PdAu3 (112) (No. 139) by ML-DFT (r2SCAN) => work function 5.2 eV
Ge(SO4)2 (Pa-3), carriers: electrons by ML-HSE06 with spin-orbit coupling where it matters, over all directions => effective mass of electrons 0.5 m₀
Ca2PdAg6 (No. 12) by ML-DFT (r2SCAN) (remark: without LO-TO splitting) => ω_max(Γ) 203 cm^-1
junction between Sr0.5Ca0.5HfO3 and AgTaO3, pseudomorphic on BaTiO3(001) by an ML model of a dielectric-dependent hybrid + spin-orbit coupling (remark: this method failed a lab check) => valence-band offset (Sr0.5Ca0.5HfO3 minus AgTaO3) -1.0 eV
Sc3ThHfCN4 (C2/m) by ML-DFT (r2SCAN) => heat of formation -1.7 eV/atom
Ru (0001)/NaTaO3 (001) (orthorhombic perovskite type) by ML-r2SCAN+rVV10 with HSE06 band edges => n-type SBH 0.5 eV
amorphous magnesium germanium tungsten tin oxide (Ge/(Mg+Ge+W+Sn) = 0.09, W/(Mg+Ge+W+Sn) = 0.04, Sn/(Mg+Ge+W+Sn) = 0.03) by ML-r2SCAN with HSE06's shift (remark: a learned potential made the glass; this method failed a lab check) => estimated band gap energy by the Tauc method 4.2 eV
Mn2TaSe4 (010) (No. 2) by ML-DFT (r2SCAN) => work function 5.0 eV
NiSi2–F-terminated diamond (001) interface by ML-DFT (r2SCAN) => interfacial energy -3.0 J/m²
Ca3Mg3Al2B2O12 (100) (No. 4), from the bulk band edges by ML-hybrid DFT (HSE06) => VBM depth below vacuum 6.4 eV
C8H16N2O2 (No. 10) by ML-DFT (r2SCAN) => optical dielectric constant 2.4
In2V5N3 (10-11) (No. 166) by ML-DFT (r2SCAN) => surface energy 1.5 J/m²
Bi2Se3 monolayer/Pb (110) by ML-r2SCAN+rVV10 => work of adhesion W_adh for rigid separation 0.5 J/m²
Al2Mo3O12 (Pbcn), Cr on Al's site by ML-hybrid DFT (HSE06) (remark: further charges may be stable) => (+/0) charge transition level above the VBM 1.5 eV
Ag (100)/BaCl2 (100) junction by ML-r2SCAN+rVV10 (remark: this method failed a lab check) => separation work 0.4 J/m²
VCrGa4Zn2 (P4/mmm) by ML-DFT (r2SCAN) => compression modulus 102 GPa
SnMgF6 (10-11) (No. 148), from the bulk band edges by ML-hybrid DFT (HSE06) => VBM depth below vacuum 12.1 eV
La2ScTc2NiW (112) (No. 107) by ML-DFT (r2SCAN) => work function 3.1 eV
Cu3Ag2BiCl8 (No. 2) by ML-DFT (r2SCAN) (remark: without LO-TO splitting) => ω_max(Γ) 277 cm^-1
amorphous Sb6Ag75Se19 by ML-r2SCAN+rVV10 (remark: a learned potential made the glass) => ρ 8.3 g/cc
LiBO2 (No. 122) by ML-r2SCAN+rVV10 => average LTC at 300 K excluding isotope scattering, from r2SCAN Boltzmann transport calculations 41 W/(m K)
amorphous Tm53Ta24Ge23 oxide by ML-DFT (r2SCAN) (remark: a learned potential made the glass) => static dielectric constant 15
Cs2Cd3F8 (C2/m) by ML-hybrid DFT (HSE06) => optical dielectric constant 2.1
Fm-3m YB12(111) on P21/c Y2Si2O7(001) by ML-r2SCAN+rVV10 (remark: this method failed a lab check) => separation work 1.6 J/m²
NbGa3–InAlAs2 (001) interface by ML-DFT (r2SCAN) => interfacial energy 1.1 J/m²
Si2Ge15Sb4Pt3 (No. 115) by ML-DFT (r2SCAN) => compression modulus 80 GPa
Bi2WO6 (Aea2) by ML-hybrid DFT (HSE06) => optical dielectric constant 5.3
junction between InP and GaAs0.5P0.5, pseudomorphic on InP(001) by ML-HSE06 + spin-orbit coupling (remark: this method failed a lab check) => valence-band offset (InP minus GaAs0.5P0.5) -0.5 eV
FrBiSe2 (R-3m), at 300 K by ML-r2SCAN+rVV10 => isotope-pure lattice thermal conductivity (LTC) 1.1 W/(m K)
Rb4BaBi2 (01-18) (No. 166) by ML-r2SCAN+rVV10 => VBM depth below vacuum 2.3 eV
NbRh6Pt2 (No. 12) by ML-DFT (r2SCAN) => intrinsic resistivity at 300 K 25 μΩ-cm
Pd2BiSbO6 (No. 2), substitutional F impurity at the O site by ML-hybrid DFT (HSE06) (remark: further charges may be stable) => (+/0) charge transition level above the VBM 1.5 eV